These calculated values have been blurred a little, so none is exact

Formula  Case  Functional  Ε(0/-2) above the valence band maximum [eV]
polar orthorhombic HfO2  nearest-neighbour configuration of F occupying one O site and one La atom in place of a host Hf atom  approximate HSE06  5.48